Output of a DFT surrogate:

[ML-DFT-r2SCAN] BaSrZn17 (R3m): magnetic moment = 0.000 μB/atom
[ML-DFT-r2SCAN] La2PtGe (Pmn21): magnetic moment = 0.000 μB/atom
[ML-r²SCAN+rVV10] BeCuGaTe4Zn (I-4): magnetic moment = 0.000 μB/atom
[ML-HSEsol] As4Mg (P4_12_12): magnetic moment = 0.000 μB/atom